TiPbO3 (P4mm, tetragonal), O-site N (N_O) | ML-r²SCAN with HSE06 band edges (remark: further charges may be stable) | (1+/0) CTL above the VBM 0.53 eV
YGePO6 (P312) | ML-r²SCAN, quasi-harmonic to first order | mean linear thermal expansion coefficient at 300 K from r2SCAN 4.3 ppm/°C